* melt-quenched amorphous (ZrO2)0.895(La2O3)0.053(WO3)0.053: ML-r2SCAN+rVV10 (remark: a learned potential made the glass) energy of formation -3.60 eV per atom